Values estimated by a neural network for possibly hypothetical materials (not simulated directly)

Al2O2(CO3) [Cmcm] by ML-r2SCAN meta-GGA -> shear modulus 89 GPa
Cu4P3Se4 [No. 2] by ML-r2SCAN meta-GGA -> electronic permittivity by r2SCAN 9.7
glassy cobalt-silver (83 at.% Co and 17 at.% Ag) by ML-r2SCAN meta-GGA (remark: a learned potential made the glass) -> formation energy 0.24 eV/atom
MgO2H2(0001) [P-3m1] on a BaSb2O6(11-20) [P-31m] substrate by ML-r2SCAN+rVV10 (remark: this method failed a lab check) -> work of separation 0.62 J/m²
In4CuSbS8 [No. 5] by ML-r2SCAN+rVV10 -> mean electron effective mass 0.33 m_e
RbC6O3NH4 [No. 14] by ML-HSE06+D3 -> predicted band gap 3.30 eV
Rh3Fe7Y3Li2 [No. 62] by ML-r2SCAN meta-GGA -> predicted band gap 0.00 eV
GeSb2O5 [Pnma] by ML-HSE06 hybrid DFT (remark: without LO-TO splitting) -> highest zone-center phonon frequency 877 cm-1
Fm-3m MnSe(100) on R3m MoS2(0001) by ML-r2SCAN+rVV10 with HSE06 band edges -> valence offset (film less substrate) 0.68 eV
stack with a mixed oxide of neodymium (50%) and scandium (50%) between amorphous SiO2 and amorphous HfO2 by ML-r2SCAN meta-GGA (remark: a learned potential made the glass; this method failed a lab check; the HfO2 is largely crystalline) -> threshold shift -0.381 V
TmCd2AgSe4 [No. 121], silver vacancy by ML-r2SCAN+rVV10 with HSE06 band edges (remark: further charges may be stable; 4f levels left out) -> transition level above valence band (0/-1) 0.14 eV
junction between ZnCdSe (Zn content 25%) and MgSeTe (Te content 25%) (substrate: In0.125Ga0.875As(001)) by ML-HSE06 + SOC (remark: this method failed a lab check) -> electron barrier from the first layer into the second 1.09 eV
GaAgBa4 [No. 15] by ML-r2SCAN meta-GGA -> plasma frequency 1.60 eV
Ca2Br3F13 [No. 2], (1-11)-oriented surface by ML-r2SCAN meta-GGA -> ionization energy 7.95 eV
germanium-arsenic-antimony-tellurium glass (5 at.% Ge, 16 at.% As, 22 at.% Sb and 57 at.% Te) by ML-r2SCAN+rVV10 (remark: a learned potential made the glass) -> density 5.67 g/cm³
MnLi6S4 [No. 137] by ML-r2SCAN meta-GGA -> mean electron effective mass 1.21 m_e
amorphous Sn67Zn19Ga14 oxide by ML-r2SCAN meta-GGA (remark: a learned potential made the glass) -> static dielectric constant 14.3
CdS(100) [F-43m] on a Sb2Se3(100) [Pnma] substrate by ML-r2SCAN+rVV10 (remark: this method failed a lab check) -> work of separation 0.31 J/m²
LiHC2N2 [No. 14], (10-2)-oriented surface by an ML model of the study of adsorption in HSE06+D4 (starting from r2SCAN+rVV10's structures) -> adsorption energy of CO by HSE06+D4 -0.17 eV
Cu3VTe3S [R3m] by ML-HSEsol -> static dielectric constant 9.0
Ag(001) in contact with Mo-terminated Mo3Si(001) (A15 type) by ML-r2SCAN+rVV10 (remark: this method failed a lab check) -> work of separation 2.50 J/m²
Zr2CuAl [P4/mmm], (001) surface by ML-r2SCAN meta-GGA -> surface energy 1.86 J/m2
Ti host with Ir solute at T = 800 K by ML-r2SCAN meta-GGA -> free energy of segregation to grain boundaries -0.53 eV
Ru(0001) in contact with BaWO4(101) (scheelite type) by ML-r2SCAN+rVV10 with HSE06 band edges -> electron barrier 2.21 eV
junction between In0.5625Al0.125Ga0.3125As and In0.0625Ga0.9375As0.4375Sb0.5625 (substrate: InP(001)) by ML-HSE06 + SOC (remark: this method failed a lab check) -> electron barrier from the first layer into the second 0.38 eV
Al [P4132], (310) surface by ML-r2SCAN meta-GGA -> work function 4.14 eV
InMg2PSe2 [No. 44], temperature: 300 by ML-r2SCAN+rVV10 -> mean lattice thermal conductivity with one isotope of each element at 300 K by the Boltzmann equation in r2SCAN 14.2 W/(m K)
Mn3MgSr3GeN [No. 115], (001)-oriented surface by ML-r2SCAN meta-GGA -> surface energy 0.61 J/m2
melt-quenched amorphous Si0.81Ca0.19O1.185N0.416 by ML-r2SCAN+rVV10 (remark: a learned potential made the glass) -> formation energy -2.51 eV/atom
alpha-magnesium orthogermanate, germanium-site scandium by an ML model of the study of a defect (r2SCAN, against HSE06's band edges, with one trapped carrier's self-interaction removed) (remark: further charges may be stable) -> defect's formation energy in mid-gap, under the growth that favours it 2.04 eV
RbNa3TaAgTe5 [Pmn21] by ML-r2SCAN+rVV10 -> mean electron effective mass 1.68 m_e
CdUCaO5 [No. 12] by ML-HSE06 hybrid DFT -> electronic permittivity 3.86